Machine-learning estimates, not calculations

[surrogate HSE06] wurtzite BeO [P63mc], P on O's site next to Sr on Be's site: pair binding energy (P_O(-1) + Sr_Be(0) → P_O–Sr_Be(-1)) = 0.55 eV
[ML-estimated HSE06] LaAlO3, interstitial In atoms in charge state +3, rhombohedral: migration barrier = 1.24 eV